{"formula": "Mg12Cu6Ga", "sg": "Pma2", "xc": "ML-r²SCAN", "formation energy per atom [eV per atom]": -0.1}
{"formula": "Rb5Li2Al2Bi2Br19", "sg": "Cm", "xc": "ML-r²SCAN+rVV10", "formation energy per atom [eV per atom]": -1.5}